Estimated by a model fitted to DFT

Within ML-r2SCAN+rVV10, P63/mmc Zr2InN(0001) on P6/mmm AlB2(0001) is found to have a work of separation of 4.97 J/m².
Within ML-r2SCAN+rVV10, cubic CaS(100) with a cubic RbH(100) overlayer is found to have a work of separation of 0.58 J/m².